Estimated by a model fitted to DFT

At the ML-predicted r²SCAN+rVV10 level, Bi2Al4O9 (010) on La2TiO5 (100) shows an interfacial work of separation of 0.73 J m-2.
At the ML-predicted r²SCAN+rVV10 level, Dy (0001) on TaTe2 (20-1) shows an interfacial work of separation of 1.98 J m-2.
At the ML-predicted r²SCAN+rVV10 level, AlB2 (0001) on Hf3Al3C5 (0001) shows an interfacial work of separation of 3.12 J m-2.
According to ML-predicted r²SCAN+rVV10, Mg (0001) on Pm (0001) has an interfacial work of separation of 1.6 J m-2.
At the ML-predicted r²SCAN+rVV10 level, BaZnO2 (10-10) on BaF2 (110) shows an interfacial work of separation of 1.01 J m-2.
According to ML-predicted r²SCAN+rVV10, cubic HfO2 (111) on BaZrO3 (100) has an interfacial work of separation of 1.47 J m-2.
At the ML-predicted r²SCAN+rVV10 level, AuZn (100) on CaCrO4 (100) (remark: this method failed a lab check: work of separation) shows an interfacial work of separation of 1.1 J m-2.
At the ML-predicted r²SCAN+rVV10 level, Ir2P (110) on Pd2Ge (10-10) shows an interfacial work of separation of 3.16 J m-2.
At the ML-predicted r²SCAN+rVV10 level, R-3m Ba2NF(0001) on R-3m TlSbTe2(01-12) shows an interfacial work of separation of 0.45 J m-2.
At the ML-predicted r²SCAN+rVV10 level, NbGa3 (112) on AlTi4N3 (0001) shows an interfacial work of separation of 4.12 J m-2.
According to ML-predicted r²SCAN+rVV10, NdTe (100) on LaCuOS (001) (remark: this method failed a lab check: work of separation) has an interfacial work of separation of 1.33 J m-2.
According to ML-predicted r²SCAN+rVV10, Pm-3m BaNbO3(100) on R-3m HgIn(10-14) has an interfacial work of separation of 1.07 J m-2.
At the ML-predicted r²SCAN+rVV10 level, AlB2-type YSi2 (10-11) on YGa2 (11-20) shows an interfacial work of separation of 1.68 J m-2.
At the ML-predicted r²SCAN+rVV10 level, ThNi2 (10-11) on ZrTe5 (010) shows an interfacial work of separation of 1.43 J m-2.
At the ML-predicted r²SCAN+rVV10 level, YH2 (111) on Li3Sb (111) (remark: this method failed a lab check: work of separation) shows an interfacial work of separation of 0.77 J m-2.
According to ML-predicted r²SCAN+rVV10, fcc Co (110) on trigonal La2O3 (01-11) (remark: this method failed a lab check: work of separation) has an interfacial work of separation of 1.23 J m-2.